Properties predicted by machine learning for real and hypothetical materials (not simulated directly):

CaRh2Si2N in I4/mmm was studied in ML-r2SCAN, where its interband ε2 (1.5 eV) equals 11.8.
Within ML-r2SCAN+rVV10 shifted to the HSE06 gap, C7H14CdV2O11P2 in P-1, no. 2 is found to have a birefringence at long wavelengths of 0.145.